Task: estimate the ML-DFT (LDA) result for hexagonal ScCrSi(10-12) surface in No. 189.
Answer: E_surf 2.1 J m-2

Task: estimate the ML-DFT-r2SCAN result for orthorhombic Sr2Zn3Pd2B4 in No. 22.
Answer: predicted VBM–CBM gap 0.0 eV

Q: What does ML-DFT-r2SCAN give for PtSnTe in Pca21?
A: The bulk modulus K is 107 GPa.

Task: estimate the ML-r2SCAN+rVV10 result for orthorhombic Ge10H10SbN11 in No. 36.
Answer: average electron effective mass 1.3 mₑ